Rough figures, taken from calculations and perturbed at random

compound	space group	case	theory	remark	result
diamond-cubic germanium	Fd-3m	substitutional Sb atom paired with a vacancy (SbGe–VGe)	approximate HSE06 hybrid DFT	-	E(0/-) - E_VBM 0.36 eV
α-quartz silicon dioxide	P3_221	Ge diffusing interstitially, q = +2	approximate r2SCAN meta-GGA	-	ΔEm ([0 0 1] direction) 0.47 eV
rutile germania	-	substitutional Sb on the Ge site paired with a vacancy on the O sublattice (SbGe–VO)	approximate HSE06 hybrid DFT	-	binding energy (Sb(Ge)[+] + V(O)[2+] ⇌ (Sb(Ge)-V(O))[3+], positive means attraction) -1.04 eV
tetragonal rutile stannic oxide	-	substitutional In on the Sn site paired with substitutional N on the O site (InSn–NO)	approximate HSE06 hybrid DFT	-	E(3+/-) - E_VBM 1.04 eV
diamond-cubic silicon	Fd-3m	O diffusing interstitially, q = 0	approximate r2SCAN meta-GGA	At the highest saddle the closed shell isn't the lowest electronic state	migration energy (Em) for three-dimensional transport 2.62 eV
monoclinic gallium(III) oxide	-	H interstitial paired with a native O interstitial (H(i)–O(i))	approximate HSE06 hybrid DFT	-	E(+/-) - E_VBM 1.95 eV
alpha-gallium(III) nitride	-	substitutional Ca on the Ga site paired with substitutional P on the N site (CaGa–PN)	approximate HSE06 hybrid DFT	Ca_Ga–P_N(+5) can rearrange into a lower defect; Ca_Ga–P_N(+5) may not be converged; Ca_Ga–P_N can rearrange into a lower defect	binding energy (Fermi energy at the valence band edge, positive means attraction) 3.02 eV
zinc-blende CdTe	F-43m	Na on Cd's site next to a vacancy of Te	approximate HSE06 hybrid DFT	-	binding energy (Na(Cd)[-] + V(Te)[0] ⇌ (Na(Cd)-V(Te))[-], positive means attraction) 0.44 eV
C	Fd-3m	Be on C's site next to Si on C's site	approximate HSE06 hybrid DFT	-	binding energy (Be(C)[-] + Si(C)[0] ⇌ (Be(C)-Si(C))[-], positive means attraction) 0.64 eV
zinc blende aluminum arsenide	F-43m	Ga diffusing interstitially, q = +1	approximate r2SCAN meta-GGA	-	migration energy (Em) for three-dimensional transport 1.49 eV
monoclinic hafnia	-	substitutional N on the O site paired with substitutional Sn on the Hf site (NO–SnHf)	approximate HSE06 hybrid DFT	-	E(+/-) - E_VBM 1.76 eV
zinc-blende GaAs	F-43m	B on Ga's site next to interstitial H	approximate HSE06 hybrid DFT	-	binding energy (B(Ga)[0] + H(i)[+] + e⁻ ⇌ (B(Ga)-H(i))[0], positive means attraction) 0.79 eV
cubic scandia	-	substitutional Al on the Sc site paired with a vacancy on the O sublattice (AlSc–VO)	approximate HSE06 hybrid DFT	-	binding energy (neutral pair from neutral constituents, positive means attraction) -0.04 eV
InGaZnO4	P2/m	W on In's site next to interstitial O, an ordered alloy	approximate HSE06 hybrid DFT	the host may rearrange around W_In–O_i(0)	E(+/0) - E_VBM 3.08 eV
β-silicon nitride	-	substitutional Hf on the Si site paired with a Si-on-N antisite defect (HfSi–SiN)	approximate HSE06 hybrid DFT	some electrons of Hf_Si–Si_N(-3) may be the host's own	E(2-/3-) - E_VBM 4.87 eV
sapphire (aluminum oxide)	-	substitutional C on the O site paired with a H interstitial (C(O)–H(i))	approximate HSE06 hybrid DFT	-	binding energy (C(O)[2+] + H(i)[+] ⇌ (C(O)-H(i))[3+], positive means attraction) 0.19 eV